According to ML-r2SCAN+rVV10, hafnium zirconium aluminum oxynitride glass (Zr/(Hf+Zr+Al) = 0.27, Al/(Hf+Zr+Al) = 0.19, N/(N+O) = 0.28) (remark: a learned potential made the glass) has an elastic modulus (E) of 157 GPa.